Learned estimates of DFT results for real and hypothetical materials (not simulated directly)

ML-r2SCAN meta-GGA run on SnPt3Sr3 [No. 63] finished: average sound velocity = 1.9 km s⁻¹
ML-r2SCAN meta-GGA run on Mg3Ta2Mn2Pb7Au [R-3m] finished: average sound velocity = 1.7 km s⁻¹
ML-r2SCAN meta-GGA run on TiFeNiGe [Cm] finished: average sound velocity = 3.5 km s⁻¹
ML-r2SCAN meta-GGA run on GaCoMnRh [No. 216] finished: average sound velocity = 3.3 km s⁻¹
ML-r2SCAN meta-GGA run on NdMn2Si2 [I4/mmm] finished: average sound velocity = 3.9 km s⁻¹
ML-r2SCAN meta-GGA run on Ni4Y3Mg [No. 123] finished: average sound velocity = 2.7 km s⁻¹
ML-r2SCAN meta-GGA run on Zr4RhPt [Cmmm] finished: average sound velocity = 2.8 km s⁻¹
ML-r2SCAN meta-GGA run on SnCrAgSe2O2 [No. 44] finished: average sound velocity = 2.6 km s⁻¹
ML-r2SCAN+rVV10 run on La5AsP4 [No. 71] finished: average sound velocity = 3.3 km s⁻¹
ML-r2SCAN meta-GGA run on SrO2 [No. 141] finished: average sound velocity = 3.2 km s⁻¹
ML-r2SCAN meta-GGA run on WIn2Ta7N4 [No. 81] finished: average sound velocity = 2.9 km s⁻¹
ML-r2SCAN+rVV10 run on La5SbP4 [Immm] finished: average sound velocity = 3.2 km s⁻¹
ML-r2SCAN meta-GGA run on Pu5Ba3O15 [No. 139] finished: average sound velocity = 2.8 km s⁻¹
ML-r2SCAN meta-GGA run on Pd2CoZn3 [No. 123] finished: average sound velocity = 2.7 km s⁻¹
ML-r2SCAN meta-GGA run on GaPdYb [No. 189] finished: average sound velocity = 1.9 km s⁻¹
ML-r2SCAN meta-GGA run on Rh6VZr [No. 187] finished: average sound velocity = 3.7 km s⁻¹
ML-r2SCAN meta-GGA run on MnZnCo2 [P4/mmm] finished: average sound velocity = 3.6 km s⁻¹
ML-r2SCAN+rVV10 run on ClO2 [P21/c] finished: average sound velocity = 2.0 km s⁻¹
ML-r2SCAN meta-GGA run on Ti6IrZn5 [Cmmm] finished: average sound velocity = 2.9 km s⁻¹
ML-r2SCAN+rVV10 run on C4H4BaN6 [No. 15] finished: average sound velocity = 2.4 km s⁻¹
ML-r2SCAN meta-GGA run on Na2SiO3 [No. 15] finished: average sound velocity = 4.3 km s⁻¹
ML-r2SCAN meta-GGA run on LiNi8Si2 [Immm] finished: average sound velocity = 3.6 km s⁻¹
ML-r2SCAN+U run on Mg3V4P6O24 [No. 12] finished: average sound velocity = 4.9 km s⁻¹
ML-r2SCAN meta-GGA run on Au3CaSi2 [No. 12] finished: average sound velocity = 1.9 km s⁻¹
ML-r2SCAN meta-GGA run on ZnCo2 [No. 12] finished: average sound velocity = 3.1 km s⁻¹
ML-r2SCAN meta-GGA run on Sn4Cu2MgHf [No. 143] finished: average sound velocity = 2.3 km s⁻¹
ML-r2SCAN meta-GGA run on Y8Ga3GePd4 [No. 38] finished: average sound velocity = 2.3 km s⁻¹
ML-r2SCAN+rVV10 run on Ba5Cd3Se3S5 [C2/c] finished: average sound velocity = 2.3 km s⁻¹
ML-r2SCAN meta-GGA run on Ir3Zn [Imm2] finished: average sound velocity = 2.9 km s⁻¹
ML-r2SCAN meta-GGA run on KVO3·H2O [No. 62] finished: average sound velocity = 2.6 km s⁻¹
ML-r2SCAN+U run on GaLaSr2O6 [No. 2] finished: average sound velocity = 3.1 km s⁻¹
ML-r2SCAN+rVV10 run on SbAsS3 [No. 62] finished: average sound velocity = 2.1 km s⁻¹